Surrogate-model predictions

P6_3/mmc TaS2(0001)/R-3m KDyS2(0001) / ML-estimated r2SCAN+rVV10 (remark: this method failed a lab check: work of separation) / work of separation W_sep 0.42 J/m²
P63/mmc TaS2(0001) on P63/mmc Nd(0001) / ML-estimated r2SCAN+rVV10 / work of separation W_sep 2.55 J/m²
I4/mcm Mo5Ge3(101)/R-3m AgScO2(0001) / ML-estimated r2SCAN+rVV10 (remark: this method failed a lab check: work of separation) / work of separation W_sep 2.58 J/m²
R-3m PtCoO2(0001)/Fd-3m Ge(110) / ML-estimated r2SCAN+rVV10 (remark: this method failed a lab check: work of separation) / work of separation W_sep 4.66 J/m²